Machine-learning estimates for materials that may not exist:

Q: What does ML-r²SCAN+rVV10 give for BaFe<sub>14</sub>Ge<sub>21</sub>C<sub>2</sub> (P3m1, No. 156)?
A: The transverse speed of sound is 3.14 km/s.

Q: What does ML-r²SCAN give for La<sub>2</sub>LuF<sub>9</sub> (Pnma, No. 62)?
A: The transverse speed of sound is 2.53 km/s.

Task: estimate the ML-r²SCAN result for V2W4Mo3 (P-3m1).
Answer: transverse speed of sound 3.00 km/s

Task: estimate the ML-r²SCAN+rVV10 result for Ba<sub>2</sub>Bi<sub>2</sub>S<sub>5</sub> (P-3m1, No. 164).
Answer: transverse speed of sound 2.04 km/s

Q: What does ML-r²SCAN give for Ce<sub>3</sub>GaN<sub>2</sub> (P6<sub>3</sub>/mmc, No. 194)?
A: The transverse speed of sound is 2.64 km/s.

Task: estimate the ML-r²SCAN result for Al<sub>8</sub>GaAu<sub>9</sub> (Cmcm, No. 63).
Answer: transverse speed of sound 1.69 km/s

Task: estimate the ML-r²SCAN result for V<sub>2</sub>ZnC (R3m, No. 160).
Answer: transverse speed of sound 4.10 km/s

Task: estimate the ML-r²SCAN result for Zr5WRh6 (Immm).
Answer: transverse speed of sound 2.52 km/s

Task: estimate the ML-r²SCAN result for Mg2Ga2O3 (P-3m1).
Answer: transverse speed of sound 3.96 km/s

Task: estimate the ML-r²SCAN result for CaNiGaGe<sub>2</sub> (P4/nmm, No. 129).
Answer: transverse speed of sound 2.58 km/s

Q: What does ML-r²SCAN give for TaTi<sub>2</sub>NbCoMo (Pmm2, No. 25)?
A: The transverse speed of sound is 2.60 km/s.

Task: estimate the ML-r²SCAN result for Al2ZnInRh4 (P-1).
Answer: transverse speed of sound 3.14 km/s